Machine-learning estimates, not calculations

estimated r2SCAN+rVV10 predicts that Fm-3m NaBr(100) on I-42m Cu2HgSiTe4(001) has a separation work of 0.31 J m-2.
estimated r2SCAN+rVV10 predicts that R-3m Y2C(0001) on Pm-3n W(111) has a separation work of 3.33 J m-2.